{"compound": "cubic Rh3Mn3Mg2Hf", "space_group": "F-43m", "method": "ML-r2SCAN meta-GGA", "saturation magnetisation μ_0M_s [T]": 0.008}
{"compound": "orthorhombic Th2As3S", "space_group": "Pmma", "method": "ML-r2SCAN+rVV10", "crystal density [g cm⁻³]": 8.65}
{"compound": "TlCaSAt", "space_group": "R3m", "method": "ML-HSE06 hybrid DFT", "estimated E_g^dir (with SOC) [eV]": 2.60}
{"compound": "tetragonal BeSrN", "space_group": "P42/mmc", "method": "ML-r2SCAN meta-GGA", "interband imaginary permittivity ε″ at 2 eV": 1.44}
{"compound": "tetragonal PtSm2BaO5", "space_group": "P4/mbm", "method": "ML-r2SCAN shifted to the HSE06 gap", "Abbe's number": 27.3}
{"compound": "tetragonal AuAlPd", "space_group": "I4mm", "method": "ML-r2SCAN meta-GGA", "reflectance at a wavelength of 650 nm [%]": 74.7}
{"compound": "tetragonal MgSb2P", "space_group": "P4mm", "method": "ML-r2SCAN+rVV10", "R at the reflectance dip [%]": 34.9}
{"compound": "orthorhombic Ba3GeO", "space_group": "Pnma", "method": "ML-r2SCAN meta-GGA", "max. polar LO freq. [cm⁻¹]": 301}
{"compound": "orthorhombic MgSi2O5", "space_group": "Pbam", "method": "ML-r2SCANh, of the electrons alone, at long wavelengths", "index of refraction": 1.72}
{"compound": "trigonal SiMoSeS3", "space_group": "P3m1", "method": "ML-r2SCAN+rVV10 and r2SCAN", "highest electromechanical coupling constant K² (thickness mode) [%]": 0.10}
{"compound": "tetragonal ordered ZnGe0.5Sn0.5N2", "space_group": "I-4", "method": "ML-r2SCAN meta-GGA", "E_coh [eV atom⁻¹]": 3.85}
{"compound": "Fr2RbNp3O12", "space_group": "R-3m", "method": "ML-r2SCAN meta-GGA", "estimated E_g^dir (with SOC) [eV]": 0.77}
{"compound": "hexagonal MnZr2", "space_group": "P63/mmc", "method": "ML-r2SCAN meta-GGA", "c_V(298 K) [J/(g K)]": 0.300}
{"compound": "rhombohedral Cu2SiAgSnBiTe7", "space_group": "R3", "method": "ML-r2SCAN+rVV10", "mean atomic volume [Å³/atom]": 30.2}
{"compound": "tetragonal Pd2Ni3Se40", "space_group": "I4/mmm", "method": "ML-r2SCAN meta-GGA", "λ × ρ_0 [×10⁻¹⁶ Ω m²]": 77}
{"compound": "triclinic Tl2SiS3", "space_group": "P-1", "method": "ML-r2SCAN+rVV10 and r2SCAN", "conduction-band polaron mass [m0]": 0.84}
{"compound": "hexagonal BeNa6Te4", "space_group": "P63mc", "method": "ML-r2SCAN+rVV10 and r2SCAN", "elastic stiffness C44 [GPa]": 8.9}
{"compound": "film of cubic Ca3SnO(100) on orthorhombic ZnSiN2(010)", "method": "ML-r2SCAN+rVV10", "shortest distance across the interface [Å]": 1.87}
{"compound": "Sr2Pt3In2", "space_group": "C2/m", "method": "ML-r2SCAN meta-GGA", "mean atomic volume [Å³/atom]": 23.9}
{"compound": "trigonal Pt9Pd3Hf6Pr4La2", "space_group": "P3m1", "method": "ML-r2SCAN meta-GGA", "interband imaginary permittivity ε″ at 3 eV": 10.3}
{"compound": "monoclinic RuHfF8", "space_group": "P2/m", "method": "ML-r2SCAN+rVV10", "net magnetic moment μ [μB per atom]": 0.000}
{"compound": "Mn2BiSbMo2P24", "space_group": "Ima2", "method": "ML-r2SCAN shifted to the HSE06 gap", "estimated E_onset − E_g [eV]": 0.193}
{"compound": "orthorhombic Au3ZrHf2", "space_group": "C222", "method": "ML-r2SCAN meta-GGA", "reflection dip wavelength λ_dip [nm]": 530}
{"compound": "monoclinic PtNiCa4", "space_group": "C2/c", "method": "ML-r2SCAN meta-GGA", "elastic stiffness C44 [GPa]": 17.7}
{"compound": "monoclinic Pd3NiAl", "space_group": "P21/m", "method": "ML-r2SCAN meta-GGA", "transport spin polarization P_t [%]": 47}
{"compound": "La3Ti2Ga2Pd13Au2", "space_group": "P-3m1", "method": "ML-r2SCAN meta-GGA", "Pugh's ductility index (B/G)": 3.56}
{"compound": "Dy4Y4SiAsS6", "space_group": "Pm", "method": "ML-r2SCAN meta-GGA", "reflectance at a wavelength of 650 nm [%]": 27.1}
{"compound": "triclinic Co2MgF12", "space_group": "P-1", "method": "ML-r2SCAN+U+rVV10", "T_MF [K]": 23.0}
{"compound": "YHf2ZrN4", "space_group": "Imma", "method": "ML-r2SCAN meta-GGA", "total DOS at the Fermi energy [per eV per atom]": 0.259}
{"compound": "orthorhombic MnCeCsTe3", "space_group": "Cmcm", "method": "ML-r2SCAN+rVV10 shifted to the HSE06 gap", "n(0)": 2.31}
{"compound": "orthorhombic CsH2PO4", "space_group": "Fdd2", "method": "ML-r2SCAN meta-GGA", "effective LO phonon energy ħω_LO [meV]": 49.5}
{"compound": "La6SiAs3S2", "space_group": "P42/mmc", "method": "ML-r2SCAN+rVV10", "Pugh's ductility index (B/G)": 1.66}